Estimated by a model fitted to DFT

Task: estimate the surrogate HSE06 result for the 1NN complex of one Ti atom in place of a host Al atom with an interstitial Cu atom in theta-Al2O3.
Answer: neutral complex dissociation energy 1.88 eV

Task: estimate the ML-estimated HSE06 result for the nearest-neighbour pair of C occupying one N site and one Ca atom in place of a host Ga atom in alpha-GaN.
Answer: binding energy (attraction positive) for C_N(+3) + Ca_Ga(+1) → C_N–Ca_Ga(+4) 3.26 eV

Q: What does ML-predicted HSE06 give for a nearest-neighbor pair of interstitial iron and tin on the molybdenum site in bulk 2H-MoS2?
A: The charge-neutral pair binding energy is 2.58 eV.

Q: What does surrogate HSE06 give for the first-neighbour pair formed by Y at a site normally held by La and an extra Cr atom between lattice sites in hexagonal La2O3?
A: The binding energy (positive if they attract) (Y_La(0) + Cr_i(+2) → Y_La–Cr_i(+2)) is 0.35 eV.